Surrogate-model predictions

Nb3Sn(110) (Pm-3n) with a Mo2B(101) (I4/mcm) overlayer by ML-estimated r2SCAN+rVV10 => ideal work of separation (W_sep) 5.69 J/m²
Ac2O3(0001) (P-3m1) with a PbF2(111) (Fm-3m) overlayer by ML-estimated r2SCAN+rVV10 => ideal work of separation (W_sep) 1.32 J/m²
Ag2SiO3(010) (P2_12_12_1) with an Ir(100) (Fm-3m) overlayer by ML-estimated r2SCAN+rVV10 (remark: this method failed a lab check: work of separation) => ideal work of separation (W_sep) 2.29 J/m²
Cu3Au(111) (Pm-3m) with a VTc(110) (Pm-3m) overlayer by ML-estimated r2SCAN+rVV10 => ideal work of separation (W_sep) 3.72 J/m²
Fm-3m AcH2(111) on Fm-3m LiCl(100) by ML-estimated r2SCAN+rVV10 (remark: this method failed a lab check: work of separation) => ideal work of separation (W_sep) 0.54 J/m²
Pm-3n Mo3Si(110) on Im-3m V(110) by ML-estimated r2SCAN+rVV10 => ideal work of separation (W_sep) 5.34 J/m²
R-3m La2GeI2(0001) on R-3m RbHoO2(10-14) by ML-estimated r2SCAN+rVV10 => ideal work of separation (W_sep) 0.29 J/m²
CeO2(110) (Fm-3m) with an YPt2(111) (Fd-3m) overlayer by ML-estimated r2SCAN+rVV10 (remark: this method failed a lab check: work of separation) => ideal work of separation (W_sep) 2.49 J/m²
Cu2HgGeS4(001) (I-42m) with a Lu(10-10) (P6_3/mmc) overlayer by ML-estimated r2SCAN+rVV10 (remark: this method failed a lab check: work of separation) => ideal work of separation (W_sep) 3.64 J/m²
Sr2SnS4(100) (Ama2) with a CuCl(110) (F-43m) overlayer by ML-estimated r2SCAN+rVV10 => ideal work of separation (W_sep) 0.6 J/m²
Ge(110) (Fd-3m) with a CoAl(110) (Pm-3m) overlayer by ML-estimated r2SCAN+rVV10 (remark: this method failed a lab check: work of separation) => ideal work of separation (W_sep) 2.66 J/m²
WN(10-10) (P-6m2) with a ZrN(100) (Fm-3m) overlayer by ML-estimated r2SCAN+rVV10 => ideal work of separation (W_sep) 2.49 J/m²